Estimated by a model fitted to DFT

{"compound": "Fd-3m LaRh2(111) on Fd-3m LuRh2(111)", "method": "ML-estimated r2SCAN+rVV10", "separation work [J/m^2]": 4.03}
{"compound": "C2/m CoGe(001) on P6/mmm Li₃N(101̄0)", "method": "ML-estimated r2SCAN+rVV10", "remark": "this method failed a lab check: work of separation", "separation work [J/m^2]": 2.01}
{"compound": "P213 CoSi(110) on Imma Zn2SnO4(010) [spinel (110)]", "method": "ML-estimated r2SCAN+rVV10", "remark": "this method failed a lab check: work of separation", "separation work [J/m^2]": 3.45}
{"compound": "Fm3̄m Ag(110) on P4/nmm InBi(102)", "method": "ML-estimated r2SCAN+rVV10", "separation work [J/m^2]": 1.3}
{"compound": "Ibam SiS2(010) on Fd-3m Ge(110)", "method": "ML-estimated r2SCAN+rVV10", "separation work [J/m^2]": 0.21}
{"compound": "Fd-3m LaNi2(100) on R-3m B6O(01-12)", "method": "ML-estimated r2SCAN+rVV10", "remark": "this method failed a lab check: work of separation", "separation work [J/m^2]": 3.84}
{"compound": "P6/mmm HfB₂(0001) on Fm3̄m Ir₂P(110)", "method": "ML-estimated r2SCAN+rVV10", "separation work [J/m^2]": 5.64}
{"compound": "Fm-3m Co(111) on P4/mmm NbRu(110)", "method": "ML-estimated r2SCAN+rVV10", "separation work [J/m^2]": 4.91}